Task: estimate the ML-r2SCAN+rVV10 with HSE06 band edges result for the AgMg(110)/rutile-structured TiO2(110) interface.
Answer: Ec − EF at the interface 0.40 eV